Machine-learning estimates, not calculations

Formula	Functional	Remark	Result
P63/mmc Dy(10-10) on Fm-3m LaS(100)	ML-estimated r²SCAN+rVV10	-	ideal work of separation (W_sep) 1.28 J m-2
Pm-3m LaCd(100) on Pm-3m NbRh3(110)	ML-estimated r²SCAN+rVV10	-	ideal work of separation (W_sep) 4.23 J m-2
CuPd(110) on Ga2O3(010) (β-gallia structure)	ML-estimated r²SCAN+rVV10	this method failed a lab check: a work of adhesion's change between two substrates	separation work 1.87 J m-2
Im-3m W(111) on Cmcm ScGe(001)	ML-estimated r²SCAN+rVV10	-	ideal work of separation (W_sep) 3.62 J m-2
Co2Al9 (101) on a Rb2PbCl6 (111) substrate	ML-estimated r²SCAN+rVV10	this method failed a lab check: work of separation	ideal work of separation (W_sep) 1.75 J m-2
InTe (100) on a Ta3Al2C (100) substrate	ML-estimated r²SCAN+rVV10	-	ideal work of separation (W_sep) 1.94 J m-2
Zr5Al3C (10-11) on a FeAl6 (001) substrate	ML-estimated r²SCAN+rVV10	-	ideal work of separation (W_sep) 3.37 J m-2
Zr3Ge (100) on a cubic ZnS (110) substrate	ML-estimated r²SCAN+rVV10	this method failed a lab check: work of separation	ideal work of separation (W_sep) 2.25 J m-2
Tb (0001) on a CaTi2O4 (021) substrate	ML-estimated r²SCAN+rVV10	-	ideal work of separation (W_sep) 3.21 J m-2
P4/mmm CoPt(001) on C2/m Nb2Se(001)	ML-estimated r²SCAN+rVV10	-	ideal work of separation (W_sep) 2.57 J m-2
AgAlSe2 (101) on a MnO (100) substrate	ML-estimated r²SCAN+rVV10	-	ideal work of separation (W_sep) 0.98 J m-2
TbHg (100) on a Li2CN2 (101) substrate	ML-estimated r²SCAN+rVV10	this method failed a lab check: work of separation	ideal work of separation (W_sep) 0.87 J m-2
MoC (11-20) on a SrPd2 (100) substrate	ML-estimated r²SCAN+rVV10	-	ideal work of separation (W_sep) 2.66 J m-2
Zr3Te (100) on a Mg (0001) substrate	ML-estimated r²SCAN+rVV10	-	ideal work of separation (W_sep) 1.7 J m-2
TaS2 (0001) on a monoclinic Al2O3 (100) substrate	ML-estimated r²SCAN+rVV10	this method failed a lab check: work of separation	ideal work of separation (W_sep) 0.36 J m-2
Pt2Ge (10-10) on a PdGa (100) substrate	ML-estimated r²SCAN+rVV10	-	ideal work of separation (W_sep) 2.83 J m-2